# Values estimated by a neural network for possibly hypothetical materials

GdAlO3 in Pna21 by ML-DFT-r2SCAN (remark: without LO-TO splitting) -> top optical phonon 804 cm-1
BaAlVF6 in Cccm by ML-r2SCAN+U -> energy of formation -3.7 eV/atom
NdMgSi4 in F-43m by ML-DFT-r2SCAN -> bulk modulus 76 GPa
C8H8O2 in Cmc21 by ML-r2SCAN+rVV10 -> hole mass 4 m_e